Surrogate-model predictions

wurtzite GaN, F_N-S_N complex
functional: surrogate HSE06
remark: shallow levels aren't counted
+3/+1 thermodynamic level (from VBM): 1.94 eV

monoclinic HfO2 in P21/c, complex of substitutional In on the Hf sublattice and a missing Hf atom
functional: ML-predicted HSE06
remark: shallow levels aren't counted
E(-1/-3) − E_VBM: 2.12 eV